Bi2ScYO6 (I4/m, no. 87), (1 3 0) surface plane
functional: ML-r2SCAN
ionization energy: 5.11 eV

KTa0.25Nb0.75O3/LaAl0.5Sc0.5O3 heterojunction on a (001) NdScO3 substrate
functional: an ML model of a dielectric-dependent hybrid + SOC
remark: this method failed a lab check
hole barrier from the first layer into the second: 0.17 eV

SiGe3Pb4C8 (I-42d, no. 122), V_Si×, Si-rich
functional: ML-r2SCAN
formation energy: 4.41 eV

VTi in contact with a-HfO2
functional: ML-r2SCAN
remark: a learned potential made the glass; this method failed a lab check
effective work function: 3.63 eV

Al4BaSi2TeS6 (C2221, no. 20)
functional: ML-r2SCAN
mean electron effective mass: 0.56 m_e

GeS (Pnma), N on S's site
functional: an ML model of the study of a defect (r²SCAN+rVV10, against HSE06's band edges)
remark: further charges may be stable
defect's formation energy in mid-gap, under the growth that favours it: 1.71 eV

Fe3HgLiSi3O12 (P-3, no. 147)
functional: ML-r2SCAN
bulk modulus: 104 GPa

phosphorene monolayer in contact with Ca2N
functional: ML-r²SCAN+rVV10
unrelaxed work of separation: 1.83 J/m²

PtMgO3 (P-31c, no. 163), (0001) surface plane
functional: ML-r²SCAN+rVV10
surface energy: 0.94 J/m2

Ca2Ba5 (P-4m2, no. 115)
functional: ML-r2SCAN
estimated band gap: 0.00 eV

CaMg3Zn2B4O12 (C2/m)
functional: ML-r2SCAN
static dielectric constant: 10.4

MgNbSr2O6 (P4/mbm, no. 127)
functional: ML-HSE06
estimated band gap: 0.00 eV

Sn12Rb (I4/mmm, no. 139)
functional: ML-r2SCAN
phonon-limited resistivity at 300 K: 50 μΩ cm

BiAgBa2 (Fm-3m, no. 225), at 300 K
functional: ML-r²SCAN+rVV10
isotopically pure lattice thermal conductivity: 0.86 W/(m K)

Bi4Dy4C7S7 (Pmmn, no. 59), at 300 K
functional: ML-r2SCAN
isotopically pure lattice thermal conductivity: 3.00 W/(m K)

GaP/Al0.3125Ga0.6875As0.25P0.75 heterojunction on a (001) GaAs substrate
functional: ML-HSE06 + SOC
remark: this method failed a lab check
hole barrier from the first layer into the second: 0.11 eV